# Surrogate-model predictions for materials that may not exist (not first-principles results)

ML-r2SCAN+rVV10 run on Re(0001)/ZnO(11−20) (remark: this method failed a lab check) finished: work of separation = 1.87 J/m²
ML-r2SCAN+rVV10 run on KCl in Fm-3m finished: shear modulus = 10.8 GPa
ML-r2SCAN meta-GGA run on Y3PS2O5 in P2_1/c (remark: without LO-TO splitting) finished: highest zone-center phonon frequency = 1021 cm⁻¹
ML-r2SCAN+U+rVV10 run on Cs21V4Au3Br32 in Fm-3m finished: mean electron effective mass = 8.2 electron masses